{"compound": "non-crystalline As₀.₄₇Te₀.₄₂Si₀.₁₁", "method": "ML-r2SCAN+D3", "remark": "a learned potential made the glass", "estimated E_gap (excl. tail states) [eV]": 1.2}
{"compound": "LiPbCsCl₆", "space_group": "P3̄1c, #163", "method": "ML-r2SCAN+rVV10", "ΔHf [eV/atom]": -1.5}
{"compound": "K₂PtO₂(010) surface", "space_group": "Immm, #71", "system": "from the bulk band edges", "method": "ML-HSE06 hybrid DFT", "ionization potential [eV]": 4.3}
{"compound": "filled β-Mn-type Mo₃Ni₂N", "system": "neutral V_N, N-rich", "method": "ML-r2SCAN meta-GGA", "ΔEf [eV]": 2.5}